{"formula": "amorphous SiO₂/HfO₂ with a mixed-oxide dipole layer (50% B, 50% La, 3.6×10¹⁴ cations/cm²)", "xc": "ML-r2SCAN", "remark": "a learned potential made the glass; this method failed a lab check; the HfO2 is largely crystalline", "shift in threshold voltage [V]": -0.466}
{"formula": "a-SiO₂/a-HfO₂ heterostructure with a ternary oxide interlayer of 75 cation% B and 25 cation% Gd", "xc": "ML-r2SCAN", "remark": "a learned potential made the glass; this method failed a lab check; the HfO2 is largely crystalline", "shift in threshold voltage [V]": -0.263}
{"formula": "a-SiO₂/a-HfO₂ heterostructure with a ternary oxide interlayer of 50 cation% Pb and 50 cation% Nd", "xc": "ML-r2SCAN", "remark": "a learned potential made the glass; this method failed a lab check; the HfO2 is largely crystalline", "shift in threshold voltage [V]": -0.773}
{"formula": "amorphous SiO2/HfO2 with an oxide layer of 50% Ba and 50% Eu", "xc": "ML-r2SCAN", "remark": "a learned potential made the glass; this method failed a lab check; the HfO2 is largely crystalline", "shift in threshold voltage [V]": -0.968}
{"formula": "a-SiO₂/a-HfO₂ heterostructure with a ternary oxide interlayer of 50 cation% Ga and 50 cation% Sc", "xc": "ML-r2SCAN", "remark": "a learned potential made the glass; this method failed a lab check; the HfO2 is largely crystalline", "shift in threshold voltage [V]": -0.034}
{"formula": "a-SiO₂/a-HfO₂ heterostructure with a ternary oxide interlayer of 50 cation% Be and 50 cation% Ce", "xc": "ML-r2SCAN", "remark": "a learned potential made the glass; this method failed a lab check; the HfO2 is largely crystalline", "shift in threshold voltage [V]": -0.318}
{"formula": "a-SiO₂/a-HfO₂ heterostructure with a ternary oxide interlayer of 75 cation% Ce and 25 cation% Tc", "xc": "ML-r2SCAN", "remark": "a learned potential made the glass; this method failed a lab check; the HfO2 is largely crystalline", "shift in threshold voltage [V]": -0.452}
{"formula": "a-SiO₂/a-HfO₂ heterostructure with a ternary oxide interlayer of 75 cation% Be and 25 cation% Ba", "xc": "ML-r2SCAN", "remark": "a learned potential made the glass; this method failed a lab check; the HfO2 is largely crystalline", "shift in threshold voltage [V]": -0.417}
{"formula": "a-SiO₂/a-HfO₂ heterostructure with a ternary oxide interlayer of 50 cation% Ce and 50 cation% Ta", "xc": "ML-r2SCAN", "remark": "a learned potential made the glass; this method failed a lab check; the HfO2 is largely crystalline", "shift in threshold voltage [V]": -0.438}
{"formula": "a-SiO₂/a-HfO₂ heterostructure with a ternary oxide interlayer of 75 cation% Li and 25 cation% Eu", "xc": "ML-r2SCAN", "remark": "a learned potential made the glass; this method failed a lab check; the HfO2 is largely crystalline", "shift in threshold voltage [V]": -0.770}
{"formula": "a-SiO₂/a-HfO₂ heterostructure with a ternary oxide interlayer of 75 cation% Tb and 25 cation% Zr", "xc": "ML-r2SCAN", "remark": "a learned potential made the glass; this method failed a lab check; the HfO2 is largely crystalline", "shift in threshold voltage [V]": -0.332}
{"formula": "a-SiO₂/a-HfO₂ heterostructure with a ternary oxide interlayer of 75 cation% Sc and 25 cation% Mo", "xc": "ML-r2SCAN", "remark": "a learned potential made the glass; this method failed a lab check; the HfO2 is largely crystalline", "shift in threshold voltage [V]": -0.146}
{"formula": "a-SiO₂/a-HfO₂ heterostructure with a ternary oxide interlayer of 50 cation% Sr and 50 cation% Ti", "xc": "ML-r2SCAN", "remark": "a learned potential made the glass; this method failed a lab check; the HfO2 is largely crystalline", "shift in threshold voltage [V]": -0.628}
{"formula": "a-SiO₂/a-HfO₂ heterostructure with a ternary oxide interlayer of 50 cation% Lu and 50 cation% P", "xc": "ML-r2SCAN", "remark": "a learned potential made the glass; this method failed a lab check; the HfO2 is largely crystalline", "shift in threshold voltage [V]": -0.267}
{"formula": "a-SiO₂/a-HfO₂ heterostructure with a ternary oxide interlayer of 75 cation% Eu and 25 cation% Ca", "xc": "ML-r2SCAN", "remark": "a learned potential made the glass; this method failed a lab check; the HfO2 is largely crystalline", "shift in threshold voltage [V]": -0.537}
{"formula": "amorphous SiO₂/HfO₂ interface modified by a layer of promethium oxide", "xc": "ML-r2SCAN", "remark": "a learned potential made the glass; this method failed a lab check; the HfO2 is largely crystalline", "shift in threshold voltage [V]": -0.546}
{"formula": "a-SiO₂/a-HfO₂ heterostructure with a ternary oxide interlayer of 75 cation% Nb and 25 cation% Tm", "xc": "ML-r2SCAN", "remark": "a learned potential made the glass; this method failed a lab check; the HfO2 is largely crystalline", "shift in threshold voltage [V]": -0.108}
{"formula": "amorphous SiO2/HfO2 with an oxide layer of 75% Zr and 25% Mg", "xc": "ML-r2SCAN", "remark": "a learned potential made the glass; this method failed a lab check; the HfO2 is largely crystalline", "shift in threshold voltage [V]": -0.137}
{"formula": "a-SiO₂/a-HfO₂ heterostructure with a ternary oxide interlayer of 75 cation% Ac and 25 cation% W", "xc": "ML-r2SCAN", "remark": "a learned potential made the glass; this method failed a lab check; the HfO2 is largely crystalline", "shift in threshold voltage [V]": -0.513}
{"formula": "amorphous SiO₂/HfO₂ with a mixed-oxide dipole layer (50% Ta, 50% W, 10.9×10¹⁴ cations/cm²)", "xc": "ML-r2SCAN", "remark": "a learned potential made the glass; this method failed a lab check; the HfO2 is largely crystalline", "shift in threshold voltage [V]": -0.231}
{"formula": "amorphous SiO2/HfO2 with an oxide layer of Bi", "xc": "ML-r2SCAN", "remark": "a learned potential made the glass; this method failed a lab check; the HfO2 is largely crystalline", "shift in threshold voltage [V]": -0.719}
{"formula": "amorphous SiO2/HfO2 with an oxide layer of 75% Tm and 25% Sn", "xc": "ML-r2SCAN", "remark": "a learned potential made the glass; this method failed a lab check; the HfO2 is largely crystalline", "shift in threshold voltage [V]": -0.212}
{"formula": "a-SiO₂/a-HfO₂ heterostructure with a ternary oxide interlayer of 75 cation% Mg and 25 cation% Li", "xc": "ML-r2SCAN", "remark": "a learned potential made the glass; this method failed a lab check; the HfO2 is largely crystalline", "shift in threshold voltage [V]": -0.532}
{"formula": "a-SiO₂/a-HfO₂ heterostructure with a ternary oxide interlayer of 75 cation% Sr and 25 cation% Cs", "xc": "ML-r2SCAN", "remark": "a learned potential made the glass; this method failed a lab check; the HfO2 is largely crystalline", "shift in threshold voltage [V]": -1.440}
{"formula": "a-SiO₂/a-HfO₂ heterostructure with a ternary oxide interlayer of 50 cation% La and 50 cation% Nb", "xc": "ML-r2SCAN", "remark": "a learned potential made the glass; this method failed a lab check; the HfO2 is largely crystalline", "shift in threshold voltage [V]": -0.374}
{"formula": "a-SiO₂/a-HfO₂ heterostructure with a ternary oxide interlayer of 75 cation% Nb and 25 cation% Ti", "xc": "ML-r2SCAN", "remark": "a learned potential made the glass; this method failed a lab check; the HfO2 is largely crystalline", "shift in threshold voltage [V]": -0.198}
{"formula": "amorphous SiO₂/HfO₂ with a mixed-oxide dipole layer (50% Ca, 50% Lu, 10.9×10¹⁴ cations/cm²)", "xc": "ML-r2SCAN", "remark": "a learned potential made the glass; this method failed a lab check; the HfO2 is largely crystalline", "shift in threshold voltage [V]": -0.593}
{"formula": "a-SiO₂/a-HfO₂ heterostructure with a ternary oxide interlayer of 50 cation% Sr and 50 cation% U", "xc": "ML-r2SCAN", "remark": "a learned potential made the glass; this method failed a lab check; the HfO2 is largely crystalline", "shift in threshold voltage [V]": -0.481}
{"formula": "amorphous SiO2/HfO2 with an oxide layer of 50% Sm and 50% In", "xc": "ML-r2SCAN", "remark": "a learned potential made the glass; this method failed a lab check; the HfO2 is largely crystalline", "shift in threshold voltage [V]": -0.322}
{"formula": "a-SiO₂/a-HfO₂ heterostructure with a ternary oxide interlayer of 75 cation% Ti and 25 cation% Al", "xc": "ML-r2SCAN", "remark": "a learned potential made the glass; this method failed a lab check; the HfO2 is largely crystalline", "shift in threshold voltage [V]": 0.006}
{"formula": "amorphous SiO2/HfO2 with an oxide layer of 75% Ag and 25% Ca", "xc": "ML-r2SCAN", "remark": "a learned potential made the glass; this method failed a lab check; the HfO2 is largely crystalline", "shift in threshold voltage [V]": -0.977}
{"formula": "amorphous SiO2/HfO2 with an oxide layer of 75% Sc and 25% Sr", "xc": "ML-r2SCAN", "remark": "a learned potential made the glass; this method failed a lab check; the HfO2 is largely crystalline", "shift in threshold voltage [V]": -0.453}